Machine-learning estimates, not calculations

| Compound | Theory | Remark | Work of separation [J/m²] |
|---|---|---|---|
| Y (0001)–TiSi-terminated Ti5Si3 (0001) (Mn5Si3 structure) interface | ML-estimated r²SCAN+rVV10 | this method has passed no lab check, and failed one on pairs that react | 2.87 |